Estimated by a model fitted to DFT

Pt3Sn(111) on Re-ended ReB2(0001) (rhenium diboride structure) by estimated r²SCAN+rVV10 (remark: this method has passed no lab check, and failed one on pairs that react) -> interfacial cleavage energy 4.41 J/m^2
Fm-3m Ir2P (100)/Fd-3m SrPd2 (111) interface by estimated r²SCAN+rVV10 -> work of separation (WoS) 2.89 J/m^2
Pm-3m ThRh3(110) on Pnma SrSnO3(010) by estimated r²SCAN+rVV10 (remark: this method failed a lab check: work of separation) -> work of separation (WoS) 2.8 J/m^2
Fd-3m YRh2(111) on P63mc BeO(0001)A by estimated r²SCAN+rVV10 (remark: this method failed a lab check: work of separation) -> work of separation (WoS) 2.76 J/m^2